Estimated by a model fitted to DFT

TaN(11$\bar{2}$0) (P$\bar{6}$2m)/SrCuAs(10$\bar{1}$0) (P6$_3$/mmc) interface | ML-predicted r2SCAN+rVV10 (remark: this method failed a lab check: work of separation) | W$_{sep}$: 1.2 J m-2
Ta-terminated tungsten carbide-type TaN(10$\bar{1}$1) covered by Pb(111) | ML-predicted r2SCAN+rVV10 (remark: this method has passed no lab check, and failed one on pairs that react) | W$_{sep}$: 2.4 J m-2
Ca$_2$Si(011) (Pnma)/CuAlS$_2$(110) (I$\bar{4}$2d) interface | ML-predicted r2SCAN+rVV10 | W$_{sep}$: 1.2 J m-2
TaC(100) (Fm$\bar{3}$m)/AlInP$_2$(112) (P$\bar{4}$m2) [zincblende (110)] interface | ML-predicted r2SCAN+rVV10 (remark: this method failed a lab check: work of separation) | W$_{sep}$: 1 J m-2